ML estimates for possibly hypothetical materials.

Calculations on copper diffusion via vacancies in CuNb2O6 (P-1) (ion charge: 2, path: the easiest) with ML-r2SCAN on a learned potential's paths yield a diffusion energy barrier of 1.25 eV.
With ML-DFT-r2SCAN, we obtain for amorphous Hf24.5Al11.5O59.5N4.5 (remark: a learned potential made the glass) a static dielectric constant ε_0 of 16.7.
Calculations on amorphous In56Zn20W12Sb12 oxide with ML-r2SCAN with HSE06's shift (remark: a learned potential made the glass; this method failed a lab check) yield an estimated Tauc bandgap E_g of 2.93 eV.
With ML-HSE06 + spin-orbit coupling, we obtain for AlAs0.875P0.125/Al0.5Ga0.5As0.75Sb0.25 on GaAs(110) (remark: this method failed a lab check) a conduction band step from AlAs0.875P0.125 to Al0.5Ga0.5As0.75Sb0.25 of 0.17 eV.
Calculations on the (112) surface of HfNBr (Pmmn) with ML-r2SCAN+rVV10 yield a surface formation energy of 0.81 J/m².
Calculations on Zr6RhCu5 (Cmmm) with ML-DFT-r2SCAN yield a shear modulus of 35.0 GPa.
Calculations on hexagonal NbAu2(11-20)/tetragonal PbTiO3(100) with ML-r2SCAN+rVV10 with HSE06 band edges (remark: this method failed a lab check) yield a Schottky barrier height for electrons of 0.49 eV.
With ML-DFT-r2SCAN, we obtain for Zn4FeAlO7(22-1) (P2/m) an E_ads of NH3 (r2SCAN) of -1.42 eV.
Calculations on the interface between IrSi and ZnS(110) with ML-DFT-r2SCAN yield a specific interfacial energy of 1.74 J/m².
With ML-r2SCAN+rVV10 with HSE06 band edges, we obtain for a film of Cu(001) on ilmenite-type ZnTiO3(0001) a Schottky barrier height for electrons of 1.83 eV.
Calculations on crystalline Ru3Pt on amorphous HfO2 with 4.5 O/nm² between them with ML-DFT-r2SCAN (remark: a learned potential made the glass; this method failed a lab check) yield an effective metal work function of 5.37 eV.
With ML-DFT-r2SCAN, we obtain for HfZrAlGa3Ni (R-3m) a plasma frequency ω_p of 3.41 eV.